Neural-network predictions (not first-principles results):

* tetragonal silver indium sulfide (AgInS2) (I-42d, tetragonal), (110)-oriented surface: ML-r2SCAN+rVV10 ionization energy 6.08 eV
* LaBaSbO (P4/nmm), (102) surface, from the bulk band edges: ML-HSE06 ionization energy 3.09 eV
* cubic AlCo16V16Ge12Si3 (I-43m, cubic): ML-r2SCAN bulk modulus 204 GPa
* TlV8Te14S2 (P21/m), (10-1) surface: ML-r2SCAN work function 4.81 eV
* hexagonal FeAl2Sb2 (P-6m2, hexagonal): ML-r2SCAN predicted band gap 0.00 eV
* film of Pt (111) on α-cristobalite-structured SiO2 (101): ML-r2SCAN+rVV10 with HSE06 band edges electron barrier 4.67 eV
* monoclinic UZnCaO5 (C2/c, monoclinic): ML-r2SCAN hole mass 2.30 m_e
* GdSi2 on Ge(111): ML-r2SCAN with HSE06 band edges (remark: this method failed a lab check; 4f levels left out) electron barrier 0.43 eV
* NaLiV2Mo2O12 (P-1), Na and Mo on each other's sites, charge: 0: ML-r2SCAN energy to exchange two nearby atoms 3.55 eV
* tetragonal CaMgZr2GaAsPd2 (P4mm, tetragonal): ML-r2SCAN plasma frequency 3.55 eV
* rhombohedral Hf2TcAsW3 (R-3m, rhombohedral), (0001)-oriented surface: ML-r2SCAN work function 4.36 eV
* monolayer GeSe on Cd(0001): ML-r2SCAN+rVV10 unrelaxed work of separation 0.55 J/m²
* Zn3Sb2Se6 (I-43m), (110) surface: ML-r2SCAN ionization energy 5.83 eV
* glassy Si0.93Y0.07O1.605N0.24: ML-r2SCAN (remark: a learned potential made the glass) predicted gap with tail states 3.94 eV
* LiNbO2 (0001) (P63/mmc)/SrCaGe (101) (Pnma) stack: ML-r2SCAN+rVV10 with HSE06 band edges valence offset (film less substrate) -0.97 eV
* TiS2 (P-3m1), Al on Ti's site, in the growth that favours it most: ML-r2SCAN+rVV10 with HSE06 band edges (remark: further charges may be stable) formation energy with Fermi level in mid gap 0.60 eV
* orthorhombic RuTiSi (Ima2, orthorhombic), neutral Si vacancy, Si-rich: ML-r2SCAN formation energy 3.28 eV
* interface between CaAu5 and GaAs (100): ML-r2SCAN interface energy 0.20 J/m²
* Pd2B (101) (Pnnm) with a ZrTe (10-10) (P-6m2) overlayer: ML-r2SCAN+rVV10 (remark: this method failed a lab check) work of separation 1.28 J/m²
* hexagonal NiRu3Nb2 (P6/mmm, hexagonal): ML-r2SCAN shear modulus 95 GPa
* tetragonal CrScSr2AsO3 (P4/nmm, tetragonal), neutral O vacancy, O-rich: ML-PBEsol formation energy 5.70 eV
* SrxPb1−xTiO3 (x = 0.5)/SrHfO3 grown on CaHf0.75Ti0.25O3(001): an ML model of a dielectric-dependent hybrid with spin–orbit coupling (remark: this method failed a lab check) hole barrier from the first layer into the second 1.47 eV
* rhombohedral SnSrSb2 (R-3m, rhombohedral): ML-r2SCAN shear modulus 18.9 GPa
* rhombohedral GeSi2P4 (R-3, rhombohedral), (0001)-oriented surface: ML-r2SCAN surface energy 0.73 J/m²
* glassy Ga7Si16Te58Se19: an ML model of a learned potential density 4.65 g/cm³
* monoclinic PdSrRb6I6Cl6 (Pc, monoclinic): ML-r2SCAN+rVV10 electron effective mass 2.23 electron masses
* hexagonal Ru2Sr5O9Cl2 (P63/mmc, hexagonal), 300 K: ML-r2SCAN isotopically pure lattice thermal conductivity 1.43 W/(m K)
* glassy (ZnO)0.76(TeO2)0.24: ML-r2SCAN+rVV10 (remark: a learned potential made the glass) density 5.60 g/cm³
* Mg2Si5N8 (Pmn21), neutral N vacancy, N-rich: ML-r2SCAN formation energy 4.82 eV
* VN (100)/1L PdS2 junction: ML-r2SCAN+rVV10 with HSE06 band edges (remark: this method failed a lab check) electron barrier 0.43 eV
* β-Al1.25In0.25Ga0.5O3/β-(AlxGa1−x)2O3 (x = 0.75) grown on β-In0.5Ga1.5O3(001): an ML model of a dielectric-dependent hybrid with spin–orbit coupling (remark: this method failed a lab check) electron barrier from the first layer into the second 0.49 eV
* VO2(IO3) (P2), F on O's site, in the growth that favours it most: ML-r2SCAN with HSE06 band edges (remark: further charges may be stable) formation energy with Fermi level in mid gap -0.08 eV